Estimates, from a fitted model

# ML-estimated band gap [eV]
KNb2ZnC2N7 = 2.6
Mn2As2S7 = 2.1
SnZrO3 = 2.7
GaTeOs = 0.72
VSbS5 = 1.3
Cd6Ag3As3SeS14 = 2.0
Cs2SnBr8Cl2 = 2.3
Sr2Zn0.49TeNi0.51O6 = 3.8
Fe0.8Hg0.2Te = 0.47
NaBa4ISe4(TeSe3)2 = 1.6
K3Nb9(SO8)4 = 3.4
SrZr4(PO4)6 = 5.7
P2_1/c Rb3Sn2Cl0.01Br6.99 = 2.8
NaLu2O5 = 4.6
AlVO4 = 3.3
InCuSe0.22S1.78 = 1.4